Approximate values from a learned model for possibly hypothetical materials (not calculations).

a CrB2/Ge(001) Schottky contact was studied in ML-r2SCAN with HSE06 band edges (remark: this method failed a lab check), where its electron barrier equals 0.59 eV. Te on Sb's site in CuSbSe2 [Pnma] was studied in ML-r2SCAN+rVV10 with HSE06 band edges (remark: further charges may be stable), where its transition level above valence band (0/-1) equals 0.63 eV. a-Ba0.63Nb0.03Sb0.06Se0.28 was studied in ML-r2SCAN+rVV10 (remark: a learned potential made the glass), where its density equals 4.87 g/cm³. AgInSnTe4(001) [I-4] was studied in ML-r2SCAN+rVV10, where its surface energy equals 0.48 J/m2. monolayer SnO on Cu3Au(111) was studied in ML-r2SCAN+rVV10, where its unrelaxed work of separation equals 1.19 J/m². GaAs0.6875Sb0.3125/Al0.5625Ga0.4375As0.3125P0.6875 on AlAs(001) was studied in ML-HSE06 with spin–orbit coupling (remark: this method failed a lab check), where its hole barrier from the first layer into the second equals 0.98 eV. Within ML-r2SCAN+U, Ni2F7 [Imma] (remark: without LO-TO splitting) is found to have a highest zone-center phonon of 728 cm-1. a-Al0.65Lu0.19Sc0.16O1.5 was studied in ML-r2SCAN+rVV10 (remark: a learned potential made the glass), where its Young's modulus equals 135 GPa. Within ML-r2SCAN with HSE06 band edges, a Li antisite on the Na site (Li_Na) in Na6Li2SO3 [C2/c] (at the chemical potential limit most favorable to the defect) (remark: further charges may be stable) is found to have a formation energy with Fermi level in mid gap of 0.16 eV. Within ML-r2SCAN, Li2Ta2O7 [Fd-3m] is found to have a formation energy of -2.50 eV/atom. F incorporated on the O sublattice (F_O) in Ba2SiO4 [Pnma] was studied in ML-HSE06 (remark: further charges may be stable), where its transition level above valence band (+1/0) equals 5.18 eV. Within ML-r2SCAN with HSE06 band edges, K on Ba's site in Li2BaGeSeS3 [Cm] (in the growth that favours it most) (remark: further charges may be stable) is found to have a formation energy with Fermi level in mid gap of -0.16 eV. Within ML-r2SCAN, a-Hf0.48La0.24Nb0.17Al0.11O1.91 (remark: a learned potential made the glass) is found to have a static dielectric constant of 20.3. A Ge antisite on the N site (Ge_N) in Ca7GeN6 [Pbcn] was studied in ML-r2SCAN with HSE06 band edges (remark: further charges may be stable), where its transition level above valence band (+1/0) equals 1.13 eV. Within ML-r2SCAN on a learned potential's paths, migration of the Zn vacancy in ZnGeO3 [R-3] (ion charge: 2, path: the easiest) is found to have a migration barrier of 0.71 eV. Within ML-r2SCAN with HSE06 band edges, Sm on Sr's site in Sr2GaSbO6 [I4/m] (remark: further charges may be stable; 4f levels left out) is found to have a transition level above valence band (+1/0) of 3.23 eV. Within ML-r2SCAN+rVV10, Mg3(TeO3)2N2 [C2/m] is found to have an electron effective mass of 0.87 m_e. a-In0.36As0.17Te0.47 was studied in ML-r2SCAN with HSE06's shift (remark: a learned potential made the glass; this method failed a lab check), where its estimated Tauc gap equals 0.69 eV. Within ML-r2SCAN, Ca3Ni4In7 [C2/m] is found to have a plasma frequency of 3.74 eV. Within ML-r2SCAN+rVV10, NaAg2TaSe4 [Ama2] is found to have an electron effective mass of 1.70 m_e. Se on Br's site in NdMoO4Br [P-1] was studied in ML-HSE06 (remark: further charges may be stable; 4f levels left out), where its transition level above valence band (0/-1) equals 1.87 eV. La2ThB2N4(114) [Immm] was studied in ML-r2SCAN, where its work function equals 2.25 eV. The (210) surface of LaAgCd [Pnma] was studied in ML-r2SCAN, where its adsorption energy of H2O by r2SCAN equals -0.87 eV. Hf2TlTi(10-13) [P6_3/mmc] was studied in ML-RPBE, where its adsorption energy of H by RPBE equals -1.01 eV.